half-Heusler BiPtSc was studied in ML-PBEsol+SOC, where its phonon-limited resistivity at 300 K equals 36.6 μΩ cm.